1. Fe in Cu at 650 K: ML-r2SCAN meta-GGA grain boundary segregation free energy -0.14 eV
2. Na6MnSe4 (space group P63mc): ML-r2SCAN meta-GGA total (electronic + ionic) dielectric constant 8.4
3. monoclinic Na2CaPbO4 (space group P2/m, monoclinic), (10-1)-oriented surface, from the bulk band edges: ML-HSE06 hybrid DFT ionization potential 5.82 eV
4. CdF2(110)/GdTaO4(001) heterointerface: ML-r2SCAN+rVV10 with HSE06 band edges (remark: 4f levels left out) VBM of CdF2 relative to GdTaO4 -1.91 eV
5. rhombohedral KNdS2 (space group R-3m, rhombohedral), sulfur-site phosphorus, under the most favorable growth conditions for the defect: ML-r2SCAN+rVV10 with HSE06 band edges (remark: further charges may be stable) energy of defect formation with the Fermi level at the gap centre 1.41 eV
6. monoclinic strontium yttrium tantalate (Sr2YTaO6) (space group P2_1/c, monoclinic), tantalum-site nickel, under the most favorable growth conditions for the defect: ML-r2SCAN with HSE06 band edges (remark: further charges may be stable) energy of defect formation with the Fermi level at the gap centre 0.23 eV
7. β-Ga2O3/β-Al1.25In0.5Ga0.25O3 interface on a (010) β-Al0.25In0.25Ga1.5O3 substrate: an ML model of a dielectric-dependent hybrid + SOC (remark: this method failed a lab check) CBM of β-Al1.25In0.5Ga0.25O3 relative to β-Ga2O3 0.44 eV
8. tetragonal ScTiCo2 (space group P4/mmm, tetragonal), neutral missing titanium atom, Ti-rich: ML-r2SCAN meta-GGA ΔEf 3.32 eV
9. orthorhombic TaNO4 (space group Cmcm, orthorhombic): ML-r2SCAN+U incompressibility 71 GPa
10. tetragonal Ba2LaSn (space group P4mm, tetragonal): ML-r2SCAN meta-GGA intraband plasma frequency 1.58 eV
11. rhombohedral Gd3ErIn4Cu8O16 (space group R3, rhombohedral): an ML model of an optimally tuned hybrid with spin-orbit coupling (remark: 4f levels left out) estimated bandgap 2.79 eV
12. YGa6/BeTe(001) interface: ML-r2SCAN meta-GGA interface energy -0.20 J/m2
13. tetragonal barium orthotellurate (Ba3TeO6) (space group P-4, tetragonal): ML-r2SCAN meta-GGA incompressibility 87 GPa
14. GaRuF6 (space group R-3): ML-r2SCAN and HSE06 total (electronic + ionic) dielectric constant 5.62
15. amorphous Si48As19S33: ML-r2SCAN meta-GGA (remark: a learned potential made the glass) static dielectric constant ε0 8.8
16. monoclinic LaBiO4 (space group C2/c, monoclinic): ML-r2SCAN and HSE06 total (electronic + ionic) dielectric constant 17.9